Surrogate-model predictions for known or invented materials (not first-principles results).

With ML-r²SCAN, we obtain for a dilute Mn impurity in body-centered tetragonal In a solution energy E_sol (elemental solute reference) of 0.41 eV.
With ML-r²SCAN, we obtain for Li4CdCl3OF in P1 a B0 of 34.9 GPa.